{"compound": "In11Bi3Te18O3", "space_group": "Cc", "method": "ML-r2SCAN+rVV10 shifted to the HSE06 gap", "Δn(589 nm)": 0.42}
{"compound": "cesium potassium ruthenium fluoride Cs2KRuF6", "space_group": "Fm-3m", "method": "ML-r2SCAN shifted to the HSE06 gap", "Δn(589 nm)": 0.0057}